Rough figures, taken from calculations and perturbed at random.

Within approximate r2SCAN meta-GGA, the ΔE_seg (GaP bulk → interface) for interstitial fluorine at the interface of GaP grown on (001)-oriented silicon (areal density 0.84 × 10¹⁴ cm⁻²) comes to about -0.26 eV.
For a bilayer with Mo₀.₂₅W₀.₇₅Te₂ on top of WSSe, the conduction band offset E_c(Mo₀.₂₅W₀.₇₅Te₂) − E_c(WSSe) at the approximate r2SCAN+rVV10 with HSE06 band edges level of theory is about -0.3 eV.
Modelling As substituting for Si in plane 4 (site 1, 4 Si neighbors) at the a-Zr₀.₅₀Si₀.₅₀/Si interface, sample 1 with approximate r2SCAN (VASP, relaxed, k points: 4), one finds that the dopant segregation energy referenced to the bulk is -0.69 eV.
For Li as an interstitial at the interface of Si0.5Ge0.5 on Si(110) (1.19×10¹⁴ per cm²) (remark: the alloy is an ordered stand-in), the ΔE_seg (Si₀.₅Ge₀.₅ bulk → interface) expected from approximate r2SCAN meta-GGA is 0.1 eV.
Going by approximate r2SCAN meta-GGA, the E_m (3D) for the Pd–vacancy pair moving on the Co sublattice in cobalt disilicide (No. 225, fluorite-type) should be about 2.50 eV.
For the (C_N–Vac_N) defect complex in aluminum nitride, we find the approximate HSE06 hybrid DFT (+2/+3) triple donor level above the valence band to be 0.53 eV.
What does approximate HSE06 hybrid DFT give for the metastable (−1/0) acceptor level below the conduction band of Mg_Hf in monoclinic hafnium dioxide (No. 14)? 4.16 eV.
With exchange and correlation described by approximate r2SCAN meta-GGA, the pair binding energy (isolated defects minus complex) for Te_Sb⁺¹ + Vac_Sb⁻¹ → (Te_Sb-Vac_Sb)⁰ for the (Te_Sb–Vac_Sb) defect complex in gallium antimonide (remark: Te_Sb–v_Sb(0) can rearrange into a lower defect; the host may rearrange around Te_Sb–v_Sb(0); Te_Sb–v_Sb can rearrange into a lower defect; v_Sb(-1) can rearrange into a lower defect; v_Sb can rearrange into a lower defect) is about 0.47 eV.
Modelling Sb(0001) deposited on GeS(100) (remark: this method failed a lab check: work of separation) with approximate r2SCAN+rVV10, one finds that the work of interfacial separation is 0.42 J/m².
Property: conduction band offset E_c(ZrNI) − E_c(ZrNCl); system: a bilayer with ZrNI on top of ZrNCl; approximate r2SCAN+rVV10 with HSE06 band edges value: 0.17 eV.
The approximate r2SCAN meta-GGA value of the upper limit of the migration energy for three-dimensional diffusion for Ga migration by the interstitial mechanism in GeO2 (P3121, α-quartz, charge +3) is 1.27 eV.
For a system consisting of the S-doped a-Ti₀.₅₀Si₀.₅₀/Si contact (wide sample 1, dopant on Si site 1 in the film, next to 4 Ti + 3 Si), the approximate HSE06 + spin-orbit coupling dopant segregation energy referenced to the bulk is -2.53 eV.
In the case of RbI(110)/SiC₂N₄(110), the valence band offset E_v(RbI) − E_v(SiC₂N₄) from approximate r2SCAN+rVV10 with HSE06 band edges is 1.0 eV.
Approximate r2SCAN+rVV10 with HSE06 band edges predicts the valence band offset E_v(TiO₂) − E_v(La₂O₃) for TiO₂(101) (I4₁/amd)/trigonal La₂O₃(0001) to be -0.53 eV.
Modelling the vanadium–vacancy pair moving on the Ta sublattice in tantalum metal (No. 229, bcc) with approximate r2SCAN meta-GGA, one finds that the E_f^vac is 3.14 eV.
If approximate r2SCAN meta-GGA is used for interfacial Si occupying Al or In lattice sites in the In₀.₅Al₀.₅As/InP(001) heterostructure (areal density 1.43 × 10¹⁴ cm⁻²), the resulting ΔE_seg (InP bulk → interface) is -0.1 eV.
System: a bilayer with GeBi₂Te₄ on top of PtS₂; functional: approximate r2SCAN+rVV10 with HSE06 band edges; conduction band offset E_c(GeBi₂Te₄) − E_c(PtS₂): -0.68 eV.
For reference, the approximate r2SCAN meta-GGA ΔE_seg (GaAs bulk → interface) for interfacial Zn occupying Ga or In lattice sites in the In₀.₂₅Ga₀.₇₅As/GaAs(001) heterostructure (areal density 1.56 × 10¹⁴ cm⁻²) is about -0.1 eV.
